Machine-learning estimates, not calculations

crystal  case  functional  association energy for P_Be(-1) + F_i(-1) → P_Be–F_i(-2) [eV]
bromellite (BeO)  nearest-neighbor pair of interstitial F and a P atom occupying a Be site  estimated HSE06  0.46